Estimated by a model fitted to DFT

Q: What does ML-HSE06 give for Cl replacing a C atom next to Cl replacing a C atom in 4H-SiC (remark: shallow levels aren't counted)?
A: The transition level for +2/+1 relative to the VBM is 2.24 eV.

Q: What does ML-predicted HSE06 give for substitutional nitrogen on the oxygen sublattice beside a manganese atom occupying an aluminum site in alpha-Al2O3 (remark: shallow levels aren't counted)?
A: The energy of the +4/+3 transition below the conduction band bottom is 7.82 eV.